According to ML-r²SCAN and r²SCAN+rVV10, orthorhombic Cs2NaInAs2 in Ibam has a refraction index of 2.6.
According to ML-HSE, hexagonal Ag2V2Te3 in P63/mmc has a refraction index of 3.4.
At the ML-HSE level, rhombohedral ordered SnTe0.25Se1.75 in R3m shows a refraction index of 3.1.
At the ML-r²SCAN, of the electrons alone, at long wavelengths level, MgGa2S4 in I-4 shows a refraction index of 2.2.
At the ML-r²SCAN level, orthorhombic Ca2MgO3 in Cmc21 shows a refraction index of 1.8.
According to ML-r²SCAN, of the electrons alone, at long wavelengths, orthorhombic ScSbSe3 in Pnma has a refraction index of 3.1.
At the ML-r²SCAN+U and PBEsol+U level, monoclinic Ce2CuSnO6 in P21/c shows a refraction index of 2.5.
According to ML-HSE, triclinic CdInF3 in P-1 has a refraction index of 2.1.
According to ML-r²SCAN, tetragonal Li2CdPbS4 in I-42m has a refraction index of 2.3.
According to ML-r²SCAN+U and HSE06, trigonal BaCa2F6 in P-31m has a refraction index of 1.40.
At the ML-r²SCAN, of the electrons alone, at long wavelengths level, monoclinic P2O3 (phosphorus(III) oxide) in P21 shows a refraction index of 1.8.
At the ML-HSE level, rhombohedral Bi3InO6 in R-3 shows a refraction index of 2.3.
At the ML-r²SCANh, of the electrons alone, at long wavelengths level, tetragonal Ag2CdSnTe4 in I-42m shows a refraction index of 3.1.
According to ML-r²SCAN+U and HSE06, rhombohedral MgMnSi2O6 in R3 has a refraction index of 1.7.
According to ML-r²SCAN, orthorhombic MnPd3O6 in Cmmm has a refraction index of 3.7.
According to ML-r²SCAN, Rb2MoS4 in C2/m has a refraction index of 2.0.
According to ML-HSE, cubic ScTe7As5 in P213 has a refraction index of 4.0.
According to ML-r²SCAN, monoclinic Mg3B2N4 in P21/c has a refraction index of 2.0.
According to ML-HSE, Ca12HfCuO15 in I-4 has a refraction index of 1.9.
According to ML-HSE06, on the structure from r²SCAN+U, of the electrons alone, at long wavelengths, orthorhombic Na2MnTiO5 in Ima2 has a refraction index of 2.2.
According to ML-r²SCAN, of the electrons alone, at long wavelengths, monoclinic CuFeScO4 in P2/m has a refraction index of 2.4.
At the ML-r²SCAN, of the electrons alone, at long wavelengths level, rhombohedral Li8ZrO6 in R-3 shows a refraction index of 1.8.
According to ML-r²SCAN, Cs2Se2O8 in P21/c has a refraction index of 1.58.
At the ML-HSE level, Ag3RhV2O8 in C2/c shows a refraction index of 2.3.
At the ML-r²SCAN and HSE06 level, monoclinic SrZnIrO5 in C2/c shows a refraction index of 2.6.
At the ML-HSE level, Na3Ba3GaP4 in P63mc shows a refraction index of 2.6.
At the ML-r²SCAN and HSE06 level, orthorhombic SrMnO3 (strontium manganese trioxide) in Pnma shows a refraction index of 2.4.
According to ML-r²SCAN, monoclinic BaHfSi3O9 in Pc has a refraction index of 1.7.
According to ML-r²SCAN, Sr3Li2InSbO8 in R-3c has a refraction index of 1.9.
At the ML-HSE level, cubic Al4SiS8 in F-43m shows a refraction index of 2.4.
At the ML-HSE level, triclinic MgGaO3 in P-1 shows a refraction index of 1.8.
At the ML-r²SCAN and r²SCAN+rVV10 level, monoclinic Zn3Sn3B3As2P7 in C2 shows a refraction index of 3.4.